{"formula": "GaSb–a-Sm₀.₈Er₀.₂O₁.₅ interface", "xc": "ML-r2SCAN with hybrid band edges", "remark": "a learned potential made the glass; this method failed a lab check; 4f levels left out", "electron barrier [eV]": 1.94}
{"formula": "CdAu₄P₁₂", "sg": "#14", "xc": "ML-r²SCAN", "electron effective mass [m_e]": 0.38}
{"formula": "AuPtBaSb₂", "sg": "#11", "case": "Ptᵢ migration, path: the easiest", "xc": "ML-r2SCAN+rVV10 on a learned potential's paths", "migration barrier [eV]": 0.71}
{"formula": "non-crystalline Si₀.₉₄La₀.₀₆O₁.₄₅₇N₀.₃₄₂", "xc": "ML-r²SCAN", "remark": "a learned potential made the glass", "formation energy [eV/atom]": -2.53}
{"formula": "K₃SbO₄", "sg": "#13", "xc": "ML-r2SCANh", "static dielectric constant": 9.4}
{"formula": "Os₂ThP₂", "sg": "#139", "case": "(001)-oriented surface", "xc": "ML-r2SCAN+rVV10", "work function [eV]": 2.77}
{"formula": "Zr₃NaC₂", "sg": "#164", "xc": "ML-r²SCAN", "bulk modulus [GPa]": 67}
{"formula": "SnVTe4", "sg": "C2/m", "xc": "ML-r2SCAN+rVV10", "formation energy [eV/atom]": -0.28}